Surrogate-model predictions

With estimated r2SCAN+rVV10, we obtain for Pm-3m PbTiO3(110) on Pbam Pb3O4(100) an interfacial work of separation of 1.1 J/m^2.